Properties predicted by machine learning (not simulated directly):

Task: estimate the ML-HSE06+SOC result for an Al0.3125In0.6875As0.8125P0.1875/In0.4375Ga0.5625As heterostructure grown on InP(110) (remark: this method failed a lab check).
Answer: hole barrier from the first layer into the second -0.21 eV